compound & space group & case & theory & remark & result \\
\hline
amorphous Hf40Si33Ge27 oxide & - & - & ML-r2SCAN with HSE06's shift & a learned potential made the glass; this method failed a lab check & estimated Tauc gap 5.63 eV \\
Ba$_2$Cs$_2$HfSe$_5$ & C2/m, monoclinic & - & ML-r2SCAN+rVV10 & without LO-TO splitting & highest zone-center phonon frequency 199 cm⁻¹ \\
AsPSe$_2$W & P3m1, trigonal & - & ML-r2SCAN+rVV10 & - & estimated band gap 0.83 eV \\
CaBr$_2$·6H$_2$O & P321, trigonal & - & ML-r2SCAN+rVV10 & - & hole mass 2.43 m_e \\
Sc5Si3 on Si(001), with segregated B & - & - & ML-r2SCAN & - & interface energy 0.77 J/m² \\
La2FeTe4 & P21 & - & ML-HSE06 & - & estimated band gap 1.24 eV \\
O$_3$Sc$_2$ & Ia$\bar{3}$, cubic & point defect Vac$_\text{O}$ & ML-HSE06 & further charges may be stable & transition level above valence band (+1/0) 4.17 eV \\
junction between Ba$_{0.5}$Ca$_{0.5}$HfO$_3$ and lead titanate, coherently strained to (001)-oriented GdLuO$_3$ & - & - & an ML model of a dielectric-dependent hybrid+SOC & this method failed a lab check & hole barrier from the first layer into the second -1.49 eV \\
La$_2$P$_4$PtRh$_3$ & P$\bar{4}$m2, tetragonal & - & ML-r2SCAN & - & formation energy -1.20 eV per atom \\
Al$_3$Gd$_3$O$_{12}$Sc$_2$ & Ia$\bar{3}$d, cubic & - & ML-HSE06 & - & estimated band gap 5.87 eV \\
CoNi$_2$S$_4$ & Fd$\bar{3}$m, cubic & - & ML-HSE06 & - & estimated band gap 0.00 eV \\
CeZr5P4N2 & P21/m & - & ML-PBEsol & - & bulk modulus 151 GPa \\
ordered In$_{1.5}$Ga$_{0.5}$Te & P6$_3$/mmc, hexagonal & - & ML-r2SCAN & - & shear modulus 11.9 GPa \\
gold(001)/monazite-structured lanthanum phosphate (001) & - & - & ML-r2SCAN+rVV10 with HSE06 band edges & - & electron barrier 3.89 eV \\
Al$_5$Ni$_6$O$_{18}$W$_2$ & R$\bar{3}$, rhombohedral & - & ML-r2SCAN+U & - & shear modulus 102 GPa \\
MnNbSc$_{11}$Sn$_{12}$Zr$_{11}$ & P2$_1$/m, monoclinic & - & ML-r2SCAN & - & plasma frequency 1.58 eV \\
Ge$_{48}$Si$_9$Te$_{43}$ glass (at.%) & - & - & an ML model of a learned potential & - & density 5.02 g/cm³ \\
platinum dioxide (100) on ceria(110), fit 2 & - & - & ML-r2SCAN+rVV10 with HSE06 band edges & - & valence offset (film less substrate) 0.64 eV \\
Pt5Cu4Al & P4/mmm & (211) surface & ML-RPBE & - & adsorption energy of O by RPBE 0.49 eV \\
ScIn$_3$/AlGaSb$_2$(001) stack & - & - & ML-r2SCAN with HSE06 band edges & this method failed a lab check & electron barrier 0.20 eV \\
Bi$_2$C$_2$O$_7$ & C2/m, monoclinic & point defect O$_\text{i}$ & ML-r2SCAN with HSE06 band edges & further charges may be stable & transition level above valence band (0/-1) 1.01 eV \\
BRh$_3$Sn & Pm$\bar{3}$m, cubic & (110) slab & ML-r2SCAN & - & work function 4.29 eV \\
BaCu5Sn & Pnma & (210) surface & ML-r2SCAN+rVV10 & - & surface energy 1.11 J/m² \\
Ba$_3$Nb$_2$O$_8$ & P6$_3$/mmc, hexagonal & - & ML-r2SCAN+U and HSE06 & - & static dielectric constant 15.4 \\
CeNiGe2 & Cmcm & - & ML-PBEsol & - & shear modulus 55 GPa \\
Ta$_3$W/a-HfO$_2$ & - & - & ML-r2SCAN & a learned potential made the glass; this method failed a lab check & effective work function 3.75 eV \\
La$_8$RhRu$_3$ & Cm, monoclinic & (20$\bar{1}$) slab & ML-RPBE & - & adsorption energy of CO by RPBE -1.71 eV \\
Ti$_{40}$Te$_{26}$Se$_{34}$ glass (at.%) & - & - & ML-r2SCAN+rVV10 & a learned potential made the glass & density 4.90 g/cm³ \\
Ge$_{24}$Si$_{15}$As$_{16}$Se$_{45}$ glass (at.%) & - & - & an ML model of a learned potential & - & density 4.06 g/cm³ \\
C$_9$CrNb$_2$Ti$_8$ & P6$_3$/mmc, hexagonal & - & ML-r2SCAN & - & mean linear thermal expansion at 300 K 5.8 ppm/K \\
ordered W$_{0.5}$Mo$_{0.5}$Se$_2$ & P$\bar{6}$m2, hexagonal & point defect Ni$_\text{W}$ & ML-r2SCAN+rVV10 with HSE06 band edges & further charges may be stable & transition level above valence band (+1/0) 0.22 eV \\
B$_{24}$CMg$_2$ & P$\bar{4}$n2, tetragonal & point defect Si$_\text{C}$ & ML-r2SCAN with HSE06 band edges & further charges may be stable & transition level above valence band (+1/0) 0.43 eV \\